# Approximate values from a learned model for real and hypothetical materials (not calculations)

With an ML model of a learned potential, we obtain for glassy Si0.75Al0.13Ta0.12O1.426N0.379 a density ρ of 3.17 g/cm^3.
With an ML model of a learned potential, we obtain for glassy 73.5SrO–18.4SiO2–8.1Y2O3 (mol%) a density ρ of 4.24 g/cm^3.
Calculations on glassy 50.4La2O3–49.6SiO2 (mol%) with an ML model of a learned potential yield a density ρ of 5.23 g/cm^3.
With an ML model of a learned potential, we obtain for glassy Si0.94Y0.06O1.689N0.188 a density ρ of 2.47 g/cm^3.
Calculations on glassy 63.9Sc2O3–36.1SiO2 (mol%) with an ML model of a learned potential yield a density ρ of 3.54 g/cm^3.
Calculations on glassy As52S48 with an ML model of a learned potential yield a density ρ of 3.27 g/cm^3.
Calculations on amorphous La59Si34Ti7 oxide with an ML model of a learned potential yield a density ρ of 5.01 g/cm^3.
Calculations on glassy Sb28Se72 with an ML model of a learned potential yield a density ρ of 5.04 g/cm^3.
Calculations on glassy Al0.53Si0.47O0.904N0.554 with an ML model of a learned potential yield a density ρ of 2.83 g/cm^3.
With an ML model of a learned potential, we obtain for amorphous Ge9Si7As4Te68Se12 a density ρ of 5.05 g/cm^3.
With an ML model of a learned potential, we obtain for amorphous Si76Al13Y11 oxide a density ρ of 2.54 g/cm^3.
With an ML model of a learned potential, we obtain for glassy Sb22Ge13Ga56Te9 a density ρ of 5.17 g/cm^3.
With an ML model of a learned potential, we obtain for amorphous As26Ga15Te41Se18 a density ρ of 5.08 g/cm^3.
Calculations on glassy Ge26Si17Se57 with an ML model of a learned potential yield a density ρ of 3.91 g/cm^3.
With an ML model of a learned potential, we obtain for amorphous Hf68Si26La6 oxynitride with 37% N a density ρ of 5.59 g/cm^3.
With an ML model of a learned potential, we obtain for amorphous Sb59Al19Ti12Y10 oxynitride with 37% N a density ρ of 4.93 g/cm^3.
With an ML model of a learned potential, we obtain for glassy Ge24As14Se62 a density ρ of 4.05 g/cm^3.
Calculations on glassy 77SiO2–23TiO2 (mol%) with an ML model of a learned potential yield a density ρ of 2.41 g/cm^3.
Calculations on amorphous As16Sb10Si13S61 with an ML model of a learned potential yield a density ρ of 2.69 g/cm^3.
With an ML model of a learned potential, we obtain for amorphous Mg36Al33Sb31 oxide a density ρ of 3.76 g/cm^3.
Calculations on glassy Y0.4Si0.36Ta0.24O1.303N0.411 with an ML model of a learned potential yield a density ρ of 5.26 g/cm^3.
With an ML model of a learned potential, we obtain for glassy As23Ga17S38Se22 a density ρ of 3.69 g/cm^3.
With an ML model of a learned potential, we obtain for glassy 54.9SrO–24.2MgO–9.9Ta2O5–11SiO2 (mol%) a density ρ of 4.85 g/cm^3.
With an ML model of a learned potential, we obtain for glassy 32.5Al2O3–30.1Ta2O5–37.4SiO2 (mol%) a density ρ of 4.47 g/cm^3.